Surrogate-model predictions

[ML-r2SCAN+rVV10] L10 MnPt(110) covered by B2 TbMg(110): work of separation (WoS) = 3.16 J m-2
[ML-r2SCAN+rVV10] rutile RuO₂(101) covered by rhombohedral Bi₄Se₃(0001): work of separation (WoS) = 0.59 J m-2
[ML-r2SCAN+rVV10] β-FeSi₂(010) covered by hexagonal Mg(10-10) (remark: this method failed a lab check: work of separation): work of separation (WoS) = 1.95 J m-2
[ML-r2SCAN+rVV10] tetragonal ZnF₂(110) covered by cubic Li₂S(110): work of separation (WoS) = 0.71 J m-2
[ML-r2SCAN+rVV10] orthorhombic ZrGe₂(010) covered by α-Ta(110): work of separation (WoS) = 4.76 J m-2
[ML-r2SCAN+rVV10] R-3m RbLaS2(10-14) on I-42d ZnSnSb2(110): work of separation (WoS) = 0.46 J m-2
[ML-r2SCAN+rVV10] Nb₂C(01−11) with a Bi(0001) overlayer (remark: this method has passed no lab check, and failed one on pairs that react): interfacial cleavage energy = 1.51 J m-2
[ML-r2SCAN+rVV10] AlB2-type ThNi₂(10-11) covered by cubic Co₂MnSi(110): work of separation (WoS) = 3.45 J m-2